ML-HSE06 + spin-orbit coupling predicts that InSb<sub>0.0625</sub>As<sub>0.9375</sub>/Ga<sub>0.6875</sub>In<sub>0.3125</sub>As on GaSb(110) (remark: this method failed a lab check) has an electron barrier from the first layer into the second of -0.1 eV. ML-HSE06 + spin-orbit coupling gives Ga<sub>0.875</sub>In<sub>0.125</sub>Sb/In<sub>0.5</sub>Al<sub>0.5</sub>As<sub>0.875</sub>Sb<sub>0.125</sub> on InP(001) (remark: this method failed a lab check) an electron barrier from the first layer into the second of -0.3 eV. ML-HSE06 + spin-orbit coupling predicts that In0.3125Al0.6875As0.25P0.75/Si0.125Ge0.875 on GaAs(001) (remark: this method failed a lab check) has an electron barrier from the first layer into the second of 0.0 eV. ML-HSE06 + spin-orbit coupling predicts that Ga<sub>0.6875</sub>Al<sub>0.3125</sub>As/In<sub>0.875</sub>Ga<sub>0.125</sub>As<sub>0.625</sub>P<sub>0.375</sub> on GaAs(001) (remark: this method failed a lab check) has an electron barrier from the first layer into the second of -0.7 eV. ML-HSE06 + spin-orbit coupling gives Al<sub>0.625</sub>In<sub>0.375</sub>N/Mg<sub>0.125</sub>Cd<sub>0.125</sub>Zn<sub>0.75</sub>O on ZnO(0001) (remark: this method failed a lab check) an electron barrier from the first layer into the second of -0.2 eV. ML-HSE06 + spin-orbit coupling predicts that In<sub>0.125</sub>Al<sub>0.875</sub>As<sub>0.5</sub>P<sub>0.5</sub>/Hg<sub>0.0625</sub>Mg<sub>0.9375</sub>S<sub>0.625</sub>Se<sub>0.375</sub> on Hg<sub>0.3125</sub>Mg<sub>0.6875</sub>S(001) (remark: this method failed a lab check) has an electron barrier from the first layer into the second of 0.0 eV. ML-HSE06 + spin-orbit coupling predicts that CdS/ZnTe<sub>0.5625</sub>Se<sub>0.4375</sub> on Ge(110) (remark: this method failed a lab check) has an electron barrier from the first layer into the second of 1.0 eV. ML-HSE06 + spin-orbit coupling predicts that Sn<sub>0.0625</sub>Ge<sub>0.9375</sub>/GaAs on GaAs(001) (remark: this method failed a lab check) has an electron barrier from the first layer into the second of 0.1 eV. ML-HSE06 + spin-orbit coupling predicts that Zn<sub>0.375</sub>Cd<sub>0.625</sub>S<sub>0.6875</sub>Te<sub>0.3125</sub>/Zn<sub>0.1875</sub>Cd<sub>0.8125</sub>S<sub>0.4375</sub>Te<sub>0.5625</sub> on ZnS<sub>0.0625</sub>Te<sub>0.9375</sub>(001) (remark: this method failed a lab check) has an electron barrier from the first layer into the second of 0.1 eV. ML-HSE06 + spin-orbit coupling predicts that Ge<sub>0.3125</sub>Si<sub>0.6875</sub>/Ge<sub>0.5</sub>Si<sub>0.5</sub> on Ge(001) (remark: this method failed a lab check) has an electron barrier from the first layer into the second of 0.2 eV. ML-HSE06 + spin-orbit coupling predicts that GaP<sub>0.0625</sub>As<sub>0.9375</sub>/In<sub>0.9375</sub>Al<sub>0.0625</sub>As<sub>0.375</sub>P<sub>0.625</sub> on GaAs(001) (remark: this method failed a lab check) has an electron barrier from the first layer into the second of -0.3 eV. ML-HSE06 + spin-orbit coupling gives Hg0.375Cd0.625S/GaP on GaAs(001) (remark: this method failed a lab check) an electron barrier from the first layer into the second of 1.0 eV. ML-HSE06 + spin-orbit coupling predicts that Al0.0625Ga0.9375As0.1875P0.8125/AlP on GaAs(110) (remark: this method failed a lab check) has an electron barrier from the first layer into the second of -0.4 eV. ML-HSE06 + spin-orbit coupling gives CdTe/ZnTe on CdTe(001) (remark: this method failed a lab check) an electron barrier from the first layer into the second of 0.4 eV. ML-HSE06 + spin-orbit coupling predicts that Ga<sub>0.3125</sub>In<sub>0.6875</sub>As/In<sub>0.1875</sub>Al<sub>0.8125</sub>As<sub>0.75</sub>Sb<sub>0.25</sub> on AlAs<sub>0.8125</sub>Sb<sub>0.1875</sub>(001) (remark: this method failed a lab check) has an electron barrier from the first layer into the second of 0.9 eV. ML-HSE06 + spin-orbit coupling predicts that AlP/Al0.5Ga0.5As0.4375Sb0.5625 on GaAs(001) (remark: this method failed a lab check) has an electron barrier from the first layer into the second of 0.6 eV.